Approximate values from a learned model for known or invented materials (not calculations):

Crystal; Space group; Theory; Remark; Result
rhombohedral LaAlO3(01-12)/monoclinic Nb2O5(100); -; ML-r2SCAN+rVV10 with HSE06 band edges; -; valence band offset of LaAlO3 with respect to Nb2O5 1.11 eV
amorphous Te0.4S0.35Ge0.25; -; ML-r2SCAN with HSE06's shift; "a learned potential made the glass; this method failed a lab check"; predicted optical gap E_opt from Tauc extrapolation 0.91 eV
CoOHF; R3m; ML-r2SCAN+U; -; predicted band gap 3.33 eV
cubic CaF2(110) covered by bcc Mo(110); -; ML-r2SCAN+rVV10; this method failed a lab check; ideal work of separation 0.72 J m⁻²